Values estimated by a neural network for materials that may not exist (not calculations).

When YF3(001) with an AgMg(110) overlayer is calculated with ML-r²SCAN+rVV10 with HSE06 band edges, the Ec − EF at the interface is 3.01 eV.
When N_O in strontium zincate (SrZnO2) [Pnma] is calculated with ML-r²SCAN with HSE06 band edges (remark: further charges may be stable), the trap level Et − Ev (-1/0) is 2.11 eV.
We ran ML-r2SCAN on La3Y4Ga2Sn2 [I4/mcm] and found that its bulk resistivity at room temperature is 190 uOhm cm.
When Ag on Zn's site in Mg2ZnO3 [P-3m1] (in the growth that favours it most) is calculated with ML-r²SCAN with HSE06 band edges (remark: further charges may be stable), the formation energy for EF in the middle of the band gap is 1.28 eV.
We ran ML-r²SCAN+rVV10 with HSE06 band edges on a film of TaNi2(110) on K2O(111), fit 2 (remark: this method failed a lab check) and found that its Ec − EF at the interface is 2.57 eV.
We ran ML-r²SCAN with HSE06 band edges on Be_B in BaHf(BO3)2 [R-3c] (remark: further charges may be stable) and found that its trap level Et − Ev (0/+1) is 0.78 eV.
When the β-AlGaO3/β-Al1.5Ga0.5O3 heterojunction, coherently strained to (010)-oriented β-Al0.5In0.25Ga1.25O3 is calculated with an ML model of a dielectric-dependent hybrid + spin-orbit coupling (remark: this method failed a lab check), the valence-band offset (β-AlGaO3 minus β-Al1.5Ga0.5O3) is 0.14 eV.
We ran ML-r2SCAN on the NaBaP3O9 (1 1 1) surface [P212121] and found that its surface energy is 0.58 J m⁻².
We ran ML-PBEsol on LuHf2ZrNbTc15 [P-62m] and found that its predicted band gap is 0.00 eV.
When C24H10N2Na2O18Cd4 [C2/m] is calculated with ML-r²SCAN+rVV10, the mh is 10.2 mₑ.
When SnMgSi2O6 [C2/c] (temperature: 300) is calculated with ML-r2SCAN, the isotope-pure κph at T = 300 K, averaged over directions (BTE, r2SCAN) is 3.6 W/m-K.
When melt-quenched amorphous Sn-Zn-W-O (cation ratio Sn:Zn:W = 50:35:15) is calculated with ML-r²SCAN+rVV10 (remark: a learned potential made the glass), the formation energy per atom (E_form) is -1.81 eV atom⁻¹.